Estimated by a model fitted to DFT

{"compound": "C2/c BiVO4(11-1) on Pmn21 AgCu2PS4(010)", "method": "ML-r²SCAN+rVV10", "work of separation per unit area [J m⁻²]": 0.45}
{"compound": "P-3m1 CaZn2P2(10-11) on Fm-3m BaO(100)", "method": "ML-r²SCAN+rVV10", "work of separation per unit area [J m⁻²]": 1.01}
{"compound": "P212121 BaSiO3(001) on P-3m1 Ag2BaS2(10-11)", "method": "ML-r²SCAN+rVV10", "work of separation per unit area [J m⁻²]": 0.5}
{"compound": "Fddd TiSi₂(001) grown on I4̄2m Cu₂CdGeSe₄(001)", "method": "ML-r²SCAN+rVV10", "remark": "this method failed a lab check: work of separation", "work of separation per unit area [J m⁻²]": 1.41}